Rough figures, taken from calculations and perturbed at random

We ran approximate hybrid DFT (HSE06) on Au on Si's site next to S on Si's site in diamond cubic Si (Fd-3m) and found that its association energy (> 0 is attractive) for Au(Si)^0 + S(Si)^+ ⇌ (Au(Si)–S(Si))^+ is 1.71 eV.

When an oxygen vacancy defect complexed with fluorine replacing oxygen in low quartz (O2Si) is calculated with approximate hybrid DFT (HSE06) (remark: the host may rearrange around F_O(0)), the association energy (> 0 is attractive) for F(O)^0 + Vac(O)^0 ⇌ (F(O)–Vac(O))^0 is 0.64 eV.

When sulfur replacing carbon complexed with phosphorus replacing silicon in 4H-CSi is calculated with approximate hybrid DFT (HSE06), the association energy (> 0 is attractive) for E_F at midgap is -1.1 eV.